Estimated by a model fitted to DFT

Q: What does ML-r2SCAN+rVV10 give for a Ti₂C(111)/6H SiC(0001)A junction (remark: this method failed a lab check: work of separation)?
A: The work of separation is 5.58 J/m².

Q: What does ML-r2SCAN+rVV10 give for a ScAl₃(110)/Co₂Si(101) junction?
A: The work of separation is 3.94 J/m².

Q: What does ML-r2SCAN+rVV10 give for a ThNi₂(0001)/Bi₂Ir₂O₇(111) junction?
A: The work of separation is 4.58 J/m².

Task: estimate the ML-r2SCAN+rVV10 result for a CoSi₂(110)/PrHg(110) junction.
Answer: work of separation 2.81 J/m²

Task: estimate the ML-r2SCAN+rVV10 result for an Os(101̄0)/SnO(001) junction (remark: this method failed a lab check: work of separation).
Answer: work of separation 1.92 J/m²

Task: estimate the ML-r2SCAN+rVV10 result for a BAsO₄(100)/SrAu₂O₄(112) junction.
Answer: work of separation 1.24 J/m²

Task: estimate the ML-r2SCAN+rVV10 result for the rutile-structured RuO₂(110)–CuZn(110) interface (remark: this method has passed no lab check, and failed one on pairs that react).
Answer: work of separation 2.01 J/m²

Task: estimate the ML-r2SCAN+rVV10 result for a SrMg(110)/B₂O₃(011̄1) junction (remark: this method failed a lab check: work of separation).
Answer: work of separation 0.67 J/m²